Machine-learning estimates, not calculations

## monoclinic HfO2, complex of substitutional Lu on the Hf sublattice and a vacant Hf site
estimated HSE06 results
binding energy (positive if they attract) (Lu_Hf(-1) + v_Hf(-4) → Lu_Hf–v_Hf(-5)): -0.67 eV

## silicon, interstitial Co next to interstitial Na
ML-predicted HSE06 results
binding energy (Fermi level at mid-gap): -0.28 eV